Machine-learning estimates, not calculations

formula	theory	remark	result
NiAl(111) [Pm3̄m]/MnIr(101) [P4/mmm] interface	ML-estimated r²SCAN+rVV10	-	interface separation energy 3.97 J/m2
Hf(101̄0) [P6₃/mmc]/TiPtSn(100) [F4̄3m] interface	ML-estimated r²SCAN+rVV10	this method failed a lab check: work of separation	interface separation energy 3.39 J/m2
Pm-3m TiTc(100) on P4/mbm Hf3Ge2(110)	ML-estimated r²SCAN+rVV10	-	interface separation energy 5.22 J/m2
TiGa₃(001) [I4/mmm]/NbSi₂(101̄1) [P6₂22] interface	ML-estimated r²SCAN+rVV10	-	interface separation energy 3.12 J/m2
SrGa₄(112) [I4/mmm]/KCl(100) [Fm3̄m] interface	ML-estimated r²SCAN+rVV10	this method failed a lab check: work of separation	interface separation energy 0.4 J/m2
P6/mmm HfB2(11-20) on Pm-3m ThTe(100)	ML-estimated r²SCAN+rVV10	-	interface separation energy 3.91 J/m2
P63/mmc AlTi4N3(0001) on Imm2 Cu2GeTe3(101)	ML-estimated r²SCAN+rVV10	-	interface separation energy 3.06 J/m2
Ba(110) coating on Si-ended A15-structured V₃Si(111)	ML-estimated r²SCAN+rVV10	this method has passed no lab check, and failed one on pairs that react	work of interfacial separation per unit area 1.85 J/m2
Im-3m Li(110) on I-42d ZnCN2(110)	ML-estimated r²SCAN+rVV10	this method failed a lab check: work of separation	interface separation energy 1.18 J/m2
CuI(111)B [F4̄3m]/YSF(0001) [P6₃/mmc] interface	ML-estimated r²SCAN+rVV10	-	interface separation energy 0.38 J/m2
Nb₃Au(100) [Pm3̄n]/SrMoO₄(112) [I4₁/a] interface	ML-estimated r²SCAN+rVV10	this method failed a lab check: work of separation	interface separation energy 1.83 J/m2
Mo₅Si₃(110) [I4/mcm]/NdHg(110) [Pm3̄m] interface	ML-estimated r²SCAN+rVV10	-	interface separation energy 2.56 J/m2
TiC(100) [Fm3̄m]/Te(101̄0) [P3₁21] interface	ML-estimated r²SCAN+rVV10	this method failed a lab check: work of separation	interface separation energy 0.55 J/m2
NiGe(011) [Pnma]/ZrRu(100) [Pm3̄m] interface	ML-estimated r²SCAN+rVV10	-	interface separation energy 3.8 J/m2
Pt(111) coating on Sn-ended 211 MAX-structured Zr₂SnC(0001)	ML-estimated r²SCAN+rVV10	this method has passed no lab check, and failed one on pairs that react	work of interfacial separation per unit area 3.71 J/m2
BaF₂(111) [Fm3̄m]/ZnS(101̄0) [P6₃mc] [4H polytype] interface	ML-estimated r²SCAN+rVV10	-	interface separation energy 0.44 J/m2
NbRu(101) [P4/mmm]/ZrGe(001) [Pnma] interface	ML-estimated r²SCAN+rVV10	-	interface separation energy 3.39 J/m2
HfSi(001) [Pnma]/TlErS₂(0001) [R3̄m] interface	ML-estimated r²SCAN+rVV10	this method failed a lab check: work of separation	interface separation energy 1.09 J/m2
CrB(010) [Cmcm]/BiOCl(001) [P4/nmm] interface	ML-estimated r²SCAN+rVV10	this method failed a lab check: work of separation	interface separation energy 0.92 J/m2
P6/mmm TaB2(10-11) on Pm-3m FeNi3(110)	ML-estimated r²SCAN+rVV10	-	interface separation energy 3.81 J/m2
P63/mcm Y5Ge3(0001) on P-62m CaAgAs(10-10)	ML-estimated r²SCAN+rVV10	this method failed a lab check: work of separation	interface separation energy 2.24 J/m2
Pm-3m FeCo(110) on I4/mmm WSi2(110)	ML-estimated r²SCAN+rVV10	-	interface separation energy 4.48 J/m2
P4/mbm Nb3B2(110) on I-42d AgInSe2(101)	ML-estimated r²SCAN+rVV10	this method failed a lab check: work of separation	interface separation energy 2.93 J/m2
Sr₂NBr(101̄4) [R3̄m]/BaCu₂Se₂(001) [Pnma] interface	ML-estimated r²SCAN+rVV10	-	interface separation energy 1.27 J/m2